rhombohedral HgAl2Cr3Se8 (#160) by ML-r²SCAN -> elastic shear modulus 28 GPa
rhombohedral Zn17In2TePd3 (#166), zinc diffusion via vacancies, path: the easiest by ML-r²SCAN on a learned potential's paths -> barrier height for migration 0.4 eV
cubic Nb6MnGa (#200) by ML-r²SCAN -> estimated band gap 0.0 eV
Zr4Ga2S (P-4m2) by ML-r²SCAN -> elastic shear modulus 61 GPa
orthorhombic Zn3(AsO4)2 (#64), T/K = 300 by ML-r²SCAN+U -> κL (isotopically pure) 2.0 W/(m·K)
Na3Pd2F4 (R-3m), (10-17) surface by ML-r²SCAN -> surface energy 0.4 J/m^2
monoclinic LaAlO3 (#11), (11-1) surface plane, from the bulk band edges by ML-HSE06 -> ionization potential (IP) 7.1 eV
monoclinic Al3Zn2GaSe4S4 (#7) by ML-r²SCAN -> static dielectric constant κ 8
orthorhombic Ba3P4 (#43), (113) surface plane, from the bulk band edges by ML-HSE06 -> ionization potential (IP) 3.4 eV
Cs2LiIn3F12 (P-31m), In on Li's site, in the growth that favours it most by ML-r²SCAN with HSE06 band edges (remark: further charges may be stable) -> formation energy with the Fermi level at midgap -1.8 eV
monoclinic PtIn2GeS5 (#12) by ML-r²SCAN+rVV10 -> hole effective mass 1.0 m_0
In0.5Ga0.5As0.9375Sb0.0625/AlAs0.3125Sb0.6875 on GaSb(110) by ML-HSE06 + spin-orbit coupling (remark: this method failed a lab check) -> ΔEc (AlAs0.3125Sb0.6875 relative to In0.5Ga0.5As0.9375Sb0.0625) 1.4 eV